Q: What does ML-r²SCAN+U give for K4Ni3PdO14 [R-3m]?
A: The rigidity modulus is 36 GPa.

Task: estimate the ML-r²SCAN+rVV10 result for Al-B-Si-O glass (cation ratio Al:B:Si = 39:31:30) (remark: a learned potential made the glass).
Answer: modulus of elasticity 68 GPa

Q: What does ML-r²SCAN+rVV10 give for a GaAlZnSe4(1 1 0) slab [I-4]?
A: The surface energy σ is 0.7 J m⁻².

Q: What does ML-r2SCAN meta-GGA give for CaSiO3 [Fm-3m]?
A: The ε(0) is 17.

Q: What does ML-r2SCAN meta-GGA give for amorphous Ge84Al13Ti3 oxide (remark: a learned potential made the glass)?
A: The formation energy per atom (ΔE_f) is -2.2 eV per atom.

Q: What does ML-r2SCAN meta-GGA give for Au12IrZn3 [P4/mmm]?
A: The unscreened plasma frequency is 5.6 eV.

Q: What does ML-r²SCAN+rVV10 with HSE06 band edges give for C on P's site in LaPS4 [I41/acd] (in the growth that favours it most) (remark: further charges may be stable)?
A: The formation energy for E_F in the middle of the band gap is 1.3 eV.

Task: estimate the ML-HSE06 + SOC result for the junction between AlP0.9375As0.0625 and GaSb0.125As0.875, strained to In0.375Al0.625As (001) (remark: this method failed a lab check).
Answer: valence-band edge of the first layer above that of the second layer -0.9 eV

Task: estimate the ML-r2SCAN meta-GGA result for Ta2CuAl3 [P63/mmc].
Answer: electrical resistivity at 300 K 23 μΩ cm

Task: estimate the ML-r²SCAN+D3 result for gallium-germanium-antimony-selenium glass (6 at.% Ga, 8 at.% Ge, 14 at.% Sb and 72 at.% Se) (remark: a learned potential made the glass).
Answer: predicted E_g excluding tail states 1.4 eV

Task: estimate the ML-r²SCAN+rVV10 result for the (111) surface of CeSb [Fm-3m].
Answer: E_vac − E_F 2.6 eV

Q: What does ML-r2SCAN meta-GGA give for ZrMg3Ca6Li2S12 [Cm]?
A: The clamped-ion permittivity ε_∞ computed with the r2SCAN functional is 5.1.

Q: What does ML-r²SCAN+rVV10 give for the TiS2/1L WSSe (Se side down) contact?
A: The work of adhesion W_adh for rigid separation is 0.3 J m⁻².

Q: What does ML-r2SCAN meta-GGA give for Ni2Al2Mn12ZrSr2 [I23]?
A: The electrical resistivity at 300 K is 127 μΩ cm.

Q: What does ML-r²SCAN+rVV10 give for Bi3AlBa3 [Cmce]?
A: The predicted E_g is 0.6 eV.

Task: estimate the ML-r2SCAN meta-GGA result for Zr2Ca2N2S3 [C2/m].
Answer: conduction-band effective mass 0.9 mₑ

Task: estimate the ML-r²SCAN+rVV10 with HSE06 band edges result for monolayer MoSSe (S side down) on Ca2N (remark: this method failed a lab check).
Answer: E_c − E_F at the interface 0.4 eV

Q: What does ML-r²SCAN with HSE06 band edges give for Sc_Ga in Ga4Bi2O9 [Pbam] (remark: further charges may be stable)?
A: The charge-state transition level (0/1-) referenced to the VBM is 4.2 eV.

Q: What does ML-r²SCAN+rVV10 with HSE06 band edges give for the Sn(100)/CaF2(110) (fluorite type) interface?
A: The E_c − E_F at the interface is 4.4 eV.

Q: What does ML-HSE06 + SOC give for In0.6875Ga0.3125As/In0.3125Al0.6875As0.75Sb0.25 on InSb(001) (remark: this method failed a lab check)?
A: The conduction-band edge of the second layer above that of the first layer is 0.8 eV.

Q: What does ML-r2SCAN meta-GGA give for v_O[0] in Al2CaSiO6 [C2/c] (O-rich conditions)?
A: The formation energy E_f is 6.0 eV.

Q: What does ML-r2SCAN meta-GGA give for Al2CuIr2CoZr2 [P-4m2]?
A: The predicted E_g is 0.0 eV.

Q: What does ML-r²SCAN+D3 give for Te3S glass (remark: a learned potential made the glass)?
A: The predicted E_g excluding tail states is 0.9 eV.

Q: What does ML-r²SCAN+rVV10 with HSE06 band edges give for Fm-3m BaF2(110) on Fm-3m BaO(100)?
A: The valence-band edge of the film above that of the substrate is -4.3 eV.

Task: estimate the ML-r²SCANh result for NbBiCa2O6 [Cmc2_1] (remark: without LO-TO splitting).
Answer: highest-frequency Γ mode without LO–TO splitting 864 cm^-1

Q: What does ML-r²SCAN+rVV10 give for HGeAs [P-6m2]?
A: The formation energy is 0.0 eV per atom.

Task: estimate the ML-r2SCAN meta-GGA result for Co3Nb2ThC3N [R-3].
Answer: formation energy -0.5 eV per atom

Q: What does ML-r2SCAN meta-GGA give for the (010) surface of RhIr4Cu [Pmmm]?
A: The surface energy σ is 2.3 J m⁻².

Q: What does ML-r2SCAN meta-GGA give for a Co5NbSc4(0 0 1) slab [P4/mmm]?
A: The DFT-r2SCAN CH3 adsorption energy is -0.3 eV.

Q: What does ML-r²SCAN, quasi-harmonic to first order give for Li15Zn4In8Ga6Sn12 [P63/mmc]?
A: The direction-averaged linear expansion coefficient α_L(300 K) computed with the r2SCAN functional is 20 10⁻⁶/K.

Q: What does ML-r²SCANh give for CaMgS2 [R-3m]?
A: The formation energy is -2.1 eV per atom.

Q: What does ML-r²SCAN with HSE06 band edges give for the Hf2Si/GaN(0001) metal-semiconductor junction (remark: this method failed a lab check)?
A: The E_c − E_F at the interface is 0.5 eV.